Estimated by a model fitted to DFT

Crystal  Symmetry  System  Functional  Result
bcc W  -  substitutional Re on the W sublattice diffusing with a W vacancy  ML-predicted r2SCAN  migration energy 2.07 eV
BN  P63/mmc  diffusing Y interstitials in the +1 charge state, hexagonal  surrogate r2SCAN  kinetic barrier to long-range diffusion 0.36 eV
ZnSe  F-43m  -2 state of Si_Zn bound to a nearest-neighbour Zn vacancy, zinc-blende  estimated HSE06  activation energy for migration 1.76 eV
GaP  F-43m  diffusing As interstitials in charge state +3, zinc-blende  surrogate r2SCAN  energy barrier for diffusion (excluding formation) 1.44 eV
Cu2O  Pn-3m  Ru migration by the interstitial mechanism, cuprite, charge +2  estimated r2SCAN  long-range migration barrier 1.2 eV
Y2O3  -  I_O–V_O pair [+3], bixbyite  ML-r2SCAN  hopping barrier for long-range diffusion 2.07 eV
SnO2  -  Re atom at an interstitial site in the +1 charge state, rutile  ML-predicted r2SCAN  long-range migration barrier 1.85 eV
HfO2  -  In_Hf bound to a nearest-neighbour Hf vacancy in the -5 charge state, polar orthorhombic  estimated HSE06  energy barrier for diffusion (excluding formation) 2.43 eV
ZnTe  F-43m  interstitially diffusing Zr with charge 0, zinc-blende  ML-r2SCAN  migration barrier 1.41 eV
SiC  -  Hf interstitial in the +2 charge state, 4H  surrogate r2SCAN  energy barrier for diffusion (excluding formation) 2.22 eV
ZrO2  P42/nmc  vanadium migration by the interstitial mechanism, tetragonal, charge +3  ML-HSE06  migration barrier 1.85 eV
MgO  Fm-3m  Au in interstitial configuration, q = +3, rock-salt  ML-estimated r2SCAN  migration barrier 1.65 eV
Ge  Fd-3m  Pd_int, q = +2, diamond-cubic  ML-HSE06  diffusion barrier 0.49 eV
HfZrO4  -  Mn atom at an interstitial site [+3], ordered ferroelectric  surrogate r2SCAN  activation energy for migration 2.21 eV
orthorhombic Si2N2O  -  Cu_int [-1]  ML-estimated r2SCAN  hopping barrier for long-range diffusion 0.43 eV
GaSb  F-43m  Re migration by the vacancy mechanism, zinc-blende, on Ga's site, paired with a vacancy of Ga, charge +1  estimated HSE06  rate-limiting migration barrier 2.06 eV
zinc-blende GaAs  -  interstitial Cr atom [+2]  ML-predicted r2SCAN  hopping barrier for long-range diffusion 0.69 eV
SiO2  P3221  lutetium migration by the interstitial mechanism, α-quartz, charge +1  surrogate r2SCAN  migration barrier 0.6 eV
Au  Fm-3m  barium migration by the vacancy mechanism, fcc, on Au's site, paired with a vacancy of Au  ML-predicted r2SCAN  migration energy 2.04 eV
silicon  -  +1 state of Pd atom at an interstitial site  ML-predicted r2SCAN  diffusion barrier 0.25 eV
bixbyite Sc2O3  -  interstitially diffusing Ag in the 0 charge state  ML-r2SCAN  migration enthalpy 1.23 eV
C  Fd-3m  Zr_i carrying total charge +1, diamond-cubic  ML-estimated HSE06  energy barrier for diffusion (excluding formation) 2.47 eV
Al2O3  R-3c  phosphorus migration by the vacancy mechanism, corundum, on O's site, paired with a vacancy of O, charge +1  ML-estimated HSE06  kinetic barrier to long-range diffusion 2.67 eV
ZrSiO4  I41/amd  migration of interstitial Sc, zircon-type, charge +1  surrogate HSE06  migration barrier 0.31 eV
fcc Ir  -  F atom at an interstitial site  ML-r2SCAN  migration energy 1.13 eV
rutile titanium(IV) oxide  -  interstitial vanadium diffusion, 2+ charge state  estimated r²SCAN  migration barrier 1.35 eV
Y3Al5O12  -  interstitial Se in charge state +2, garnet  surrogate r2SCAN  migration barrier 1.13 eV
GeO2  P42/mnm  vanadium migration by the interstitial mechanism, rutile, charge +2  ML-predicted hybrid DFT (HSE06)  migration barrier 1.17 eV
zinc-blende CdTe  -  0 state of Ge interstitial  estimated r2SCAN  migration barrier 0.54 eV
BAs  -  interstitial Hf, q = +4, zinc-blende  ML-r2SCAN  migration barrier 2.77 eV
TiC  -  Nb_Ti–V_Ti complex, rock-salt  ML-r2SCAN  migration barrier 5.61 eV
BeO  -  interstitial Sb atom carrying total charge -1, wurtzite  estimated HSE06  migration barrier 1.05 eV